Machine-learning estimates, not calculations

Q: What does ML-predicted r2SCAN+rVV10 give for the P-43m Cu3VSe4(110)/P6_3/mmc MoS2(0001) interface?
A: The work of separation is 0.44 J/m².

Task: estimate the ML-predicted r2SCAN+rVV10 result for the Fm-3m Au(100)/P6_3/mmc NiSb(10-10) interface.
Answer: work of separation 1.7 J/m²

Task: estimate the ML-predicted r2SCAN+rVV10 result for the Pmmn Cu3Al(100)/P-3c1 Mg4Nb2O9(0001) interface (remark: this method failed a lab check: work of separation).
Answer: work of separation 0.84 J/m²

Q: What does ML-predicted r2SCAN+rVV10 give for the I4/mcm TlInTe2(110)/P4/nmm SrHBr(001) interface?
A: The work of separation is 0.26 J/m².

Task: estimate the ML-predicted r2SCAN+rVV10 result for the Fd-3m YPt2(100)/Fd-3m LaNi2(100) interface.
Answer: work of separation 3.68 J/m²

Task: estimate the ML-predicted r2SCAN+rVV10 result for the Fd-3m HfMo2(111)/P6_3/mmc Tm(10-10) interface.
Answer: work of separation 3.74 J/m²

Task: estimate the ML-predicted r2SCAN+rVV10 result for the Fm-3m HfN(100)/P2_1/m ZrSe3(001) interface (remark: this method failed a lab check: work of separation).
Answer: work of separation 1.67 J/m²

Q: What does ML-predicted r2SCAN+rVV10 give for the C2/m Ni3Sn4(100)/Fm-3m LiF(100) interface (remark: this method failed a lab check: work of separation)?
A: The work of separation is 0.49 J/m².

Q: What does ML-predicted r2SCAN+rVV10 give for the P4_2/mnm IrO2(100)/Fm-3m Co2MnGa(111) interface?
A: The work of separation is 4.16 J/m².

Task: estimate the ML-predicted r2SCAN+rVV10 result for Pm-3m NbIr3(100) on Fm-3m LiBr(110) (remark: this method failed a lab check: work of separation).
Answer: work of separation 0.88 J/m²

Task: estimate the ML-predicted r2SCAN+rVV10 result for the Pm-3n Nb3Ge(100)/Fm-3m Ag(110) interface.
Answer: work of separation 2.78 J/m²

Q: What does ML-predicted r2SCAN+rVV10 give for the I4/mcm CoSn2(101)/Pm-3m YPt3(100) interface?
A: The work of separation is 3.04 J/m².